HfO2 with an OsZn metal gate by ML-r2SCAN meta-GGA (remark: a learned potential made the glass) → unrelaxed work of separation 1.2 J/m²
Al2O3 with a largely disordered IrLu metal gate, interfacial oxygen 7 nm⁻² by ML-r2SCAN meta-GGA (remark: a learned potential made the glass) → unrelaxed work of separation 3.6 J/m²
SiO2 with an AlLu metal gate by ML-r2SCAN meta-GGA (remark: a learned potential made the glass) → unrelaxed work of separation 2.4 J/m²
SiO2 with a La3Hf metal gate by ML-r2SCAN meta-GGA (remark: a learned potential made the glass) → unrelaxed work of separation 2.9 J/m²
Al2O3 with a crystalline ZrC metal gate, interfacial oxygen 4.5 nm⁻² by ML-r2SCAN meta-GGA (remark: a learned potential made the glass) → unrelaxed work of separation 2.7 J/m²
Al2O3 with a crystalline Ir3W metal gate by ML-r2SCAN meta-GGA (remark: a learned potential made the glass) → unrelaxed work of separation 2.0 J/m²
ZrO2 with a crystalline NbTc metal gate, interfacial oxygen 7 nm⁻² by ML-r2SCAN meta-GGA (remark: a learned potential made the glass) → unrelaxed work of separation 3.0 J/m²
Cd3Hf on amorphous Al2O3 by ML-r2SCAN meta-GGA (remark: a learned potential made the glass) → unrelaxed work of separation 0.9 J/m²
Y3Ir on amorphous SiO2 by ML-r2SCAN meta-GGA (remark: a learned potential made the glass) → unrelaxed work of separation 2.8 J/m²
HfO2 with a Ta3Tl metal gate by ML-r2SCAN meta-GGA (remark: a learned potential made the glass) → unrelaxed work of separation 1.4 J/m²
HfO2 with a Ti3Tc metal gate, interfacial oxygen 2 nm⁻² by ML-r2SCAN meta-GGA (remark: a learned potential made the glass) → unrelaxed work of separation 3.9 J/m²
ZrO2 with a crystalline AlHf metal gate by ML-r2SCAN meta-GGA (remark: a learned potential made the glass) → unrelaxed work of separation 3.6 J/m²
HfO2 with a crystalline ReTiN2 metal gate, interfacial oxygen 2 nm⁻² by ML-r2SCAN meta-GGA (remark: a learned potential made the glass) → unrelaxed work of separation 3.6 J/m²
SiO2 with a crystalline TiTlN2 metal gate by ML-r2SCAN meta-GGA (remark: a learned potential made the glass) → unrelaxed work of separation 0.7 J/m²
HfSiO4 with a BeMo metal gate by ML-r2SCAN meta-GGA (remark: a learned potential made the glass) → unrelaxed work of separation 1.9 J/m²
Tl3Cu on amorphous HfO2 by ML-r2SCAN meta-GGA (remark: a learned potential made the glass) → unrelaxed work of separation 0.3 J/m²
crystalline VYN2 on amorphous ZrO2 by ML-r2SCAN meta-GGA (remark: a learned potential made the glass) → unrelaxed work of separation 2.5 J/m²
TiZr on amorphous HfSiO4 with 7 O/nm² between them by ML-r2SCAN meta-GGA (remark: a learned potential made the glass) → unrelaxed work of separation 2.1 J/m²
ZrO2 with a crystalline Ni3Ti metal gate, interfacial oxygen 2 nm⁻² by ML-r2SCAN meta-GGA (remark: a learned potential made the glass) → unrelaxed work of separation 3.9 J/m²
ZrO2 with an AuHf metal gate by ML-r2SCAN meta-GGA (remark: a learned potential made the glass) → unrelaxed work of separation 3.5 J/m²
HfO2 with a crystalline RuFe metal gate by ML-r2SCAN meta-GGA (remark: a learned potential made the glass) → unrelaxed work of separation 1.9 J/m²
crystalline MoZrN2 on amorphous ZrO2 with 7 O/nm² between them by ML-r2SCAN meta-GGA (remark: a learned potential made the glass) → unrelaxed work of separation 4.4 J/m²
crystalline TiSn on amorphous Al2O3 by ML-r2SCAN meta-GGA (remark: a learned potential made the glass) → unrelaxed work of separation 1.2 J/m²
Al2O3 with a largely disordered LuNi metal gate by ML-r2SCAN meta-GGA (remark: a learned potential made the glass) → unrelaxed work of separation 4.2 J/m²
crystalline WRhN2 on amorphous Al2O3 by ML-r2SCAN meta-GGA (remark: a learned potential made the glass) → unrelaxed work of separation 1.5 J/m²
Al2O3 with an AlRh metal gate by ML-r2SCAN meta-GGA (remark: a learned potential made the glass) → unrelaxed work of separation 1.7 J/m²
HfO2 with a crystalline NbAlN2 metal gate, interfacial oxygen 4.5 nm⁻² by ML-r2SCAN meta-GGA (remark: a learned potential made the glass) → unrelaxed work of separation 5.2 J/m²
HfSiO4 with a V3Bi metal gate by ML-r2SCAN meta-GGA (remark: a learned potential made the glass) → unrelaxed work of separation 0.3 J/m²
ZrO2 with a largely disordered PbOs metal gate, interfacial oxygen 4.5 nm⁻² by ML-r2SCAN meta-GGA (remark: a learned potential made the glass) → unrelaxed work of separation 1.8 J/m²
SiO2 with a Rh3Al metal gate by ML-r2SCAN meta-GGA (remark: a learned potential made the glass) → unrelaxed work of separation 0.7 J/m²
Al2O3 with a WHf metal gate by ML-r2SCAN meta-GGA (remark: a learned potential made the glass) → unrelaxed work of separation 3.5 J/m²
Al2O3 with a crystalline YZr metal gate, interfacial oxygen 2 nm⁻² by ML-r2SCAN meta-GGA (remark: a learned potential made the glass) → unrelaxed work of separation 3.9 J/m²